Machine-learned estimates follow: all values approximate what the named method would give, and none is a calculation or measurement. Some random noise has been added.

Entry for a vacancy directly beside a single Sr atom replacing Si in Si: ML-estimated HSE06 neutral-pair binding energy (positive when the pair is more stable than its separate neutral parts) = 3.30 eV.
The neutral-interstitial binding energy obtained with ML-estimated HSE06 for a single H interstitial attached to the Mg3V cluster in germanium is 2.32 eV.
Property: trapping energy (energy released when the neutral cluster binds one more neutral interstitial); system: interstitial Li trapped by the SeV complex in germanium; ML-estimated HSE06 value: about 1.89 eV.
In this work, the binding energy for a pair of adjacent defects in Ge comprising a single Fe interstitial and Au substituting for Ge (remark: all defects neutral) at the ML-estimated HSE06 level is 1.0 eV.
The value we adopt for the ML-estimated HSE06 pair stabilization energy (energy saved by combining two neutral defects into a neutral complex) of Ge (Fd-3m) containing substitutional Ta on the Ge site and one Co atom in place of a host Ge atom as nearest neighbours is 2.02 eV.
For a dopant-vacancy complex of composition Be4V in Si (Fd-3m) with one Fe atom in an interstitial position attached, we find the ML-estimated HSE06 attachment energy (one extra neutral interstitial joining a neutral cluster, positive if bound) to be 2.0 eV.
The ML-estimated HSE06 result for the binding energy (drop in energy from two distant neutral defects to one neutral pair) of substitutional Au adjacent to Co substituting for Si in Si (Fd-3m) is 0.3 eV.
ML-estimated HSE06 puts the stepwise interstitial binding energy for silicon containing an extra Cr atom between lattice sites attached to a single Sn4V defect (remark: all defects neutral) at 1.85 eV.
We consider the nearest-neighbour configuration of Mo substituting for Ge and substitutional N on the Ge site in Ge (Fd-3m), for which the ML-estimated HSE06 pairing energy (isolated neutral defects minus neutral pair, positive if bound) is about 2.22 eV.
Within the ML-estimated HSE06 approximation, the total binding energy (energy released on assembling the neutral cluster from isolated neutral defects) for a vacancy whose nearest neighbours include two Si and two Al in germanium takes the value 1.1 eV.
In the ML-estimated HSE06 description of the first-neighbour pair formed by a single Fe interstitial and the N_i defect in silicon, the pair binding energy (energy of the isolated neutral defects minus that of the neutral pair) is about 1.51 eV.
Method: ML-estimated HSE06; property: trap binding energy (last interstitial only, all species neutral, positive if trapped); structure: a single S2V defect in Si after capturing the Au interstitial; value: 3.89 eV.
ML-estimated HSE06 puts the defect-defect binding energy for the As_Ge substitutional defect paired with substitutional Ta on the Ge site at nearest-neighbour distance in SiGe (F-43m) (remark: all defects neutral) at about 0.34 eV.
